Task: estimate the ML-HSE06 result for the sulfur self-interstitial (S_i) in monoclinic BiLa3S2O12 (space group No. 4) (remark: further charges may be stable).
Answer: E(+/0) - E_VBM 2.8 eV

Q: What does ML-r²SCAN with HSE06 band edges give for a nitrogen-on-boron antisite defect (NB) in tetragonal B2PN (space group No. 122) (remark: further charges may be stable)?
A: The E(+/0) - E_VBM is 1.3 eV.

Task: estimate the ML-r²SCAN+rVV10 with HSE06 band edges result for the phosphorus vacancy (VP) in cubic BiAl27P26 (space group No. 216) (remark: further charges may be stable).
Answer: E(+/0) - E_VBM 1.5 eV

Task: estimate the ML-r²SCAN with HSE06 band edges result for a cerium substitutional on scandium (CeSc) in monoclinic ScYO2Se (space group No. 11) (remark: further charges may be stable).
Answer: E(+/0) - E_VBM 1.8 eV

Q: What does ML-HSE06 give for a chlorine substitutional on oxygen (ClO) in tetragonal HfBa2O4 (space group No. 139) (remark: further charges may be stable)?
A: The E(+/0) - E_VBM is 4.9 eV.

Q: What does ML-DD-RSH-CAM give for an indium substitutional on germanium (InGe) in orthorhombic ordered Sn0.5Ge0.5O2 (space group No. 65) (remark: further charges may be stable)?
A: The E(+/0) - E_VBM is 0.7 eV.

Task: estimate the ML-r²SCAN with HSE06 band edges result for an aluminum substitutional on zinc (AlZn) in rhombohedral GaInZnO4 (space group No. 160) (remark: further charges may be stable).
Answer: E(+/0) - E_VBM 3.0 eV

Task: estimate the ML-HSE06 result for the selenium vacancy (VSe) in tetragonal ordered ZnSe0.5S0.5 (space group No. 112) (remark: further charges may be stable).
Answer: E(+/0) - E_VBM 1.4 eV

Task: estimate the ML-r²SCAN with HSE06 band edges result for the copper vacancy (VCu) in monoclinic CuAsS (space group No. 14) (remark: further charges may be stable).
Answer: E(+/0) - E_VBM 0.0 eV

Q: What does ML-HSE06 give for Au on Be's site in Hg4BeSe5 (space group I-4) (remark: further charges may be stable)?
A: The E(+/0) - E_VBM is 0.3 eV.

Task: estimate the ML-r²SCAN with HSE06 band edges result for F vacancy in InNF6 (space group R-3) (remark: further charges may be stable).
Answer: E(+/0) - E_VBM 2.2 eV

Task: estimate the ML-r²SCAN with HSE06 band edges result for the nitrogen self-interstitial (N_i) in tetragonal Li8N2Te (space group No. 109) (remark: further charges may be stable).
Answer: E(+/0) - E_VBM 1.4 eV

Q: What does ML-HSE06 give for a magnesium substitutional on copper (MgCu) in tetragonal HgCuAgSiS4 (space group No. 82) (remark: further charges may be stable)?
A: The E(+/0) - E_VBM is 1.4 eV.

Q: What does ML-r²SCAN with HSE06 band edges give for the nitrogen self-interstitial (N_i) in wurtzite-derived MoZn3N4 (remark: further charges may be stable)?
A: The E(+/0) - E_VBM is 1.5 eV.

Q: What does ML-r²SCAN+rVV10 with HSE06 band edges give for a fluorine substitutional on selenium (FSe) in hexagonal W3Te2Se4 (space group No. 187) (remark: further charges may be stable)?
A: The E(+/0) - E_VBM is 0.6 eV.

Task: estimate the ML-r²SCAN with HSE06 band edges result for a fluorine substitutional on oxygen (FO) in orthorhombic MgGe2O5 (space group No. 55) (remark: further charges may be stable).
Answer: E(+/0) - E_VBM 4.7 eV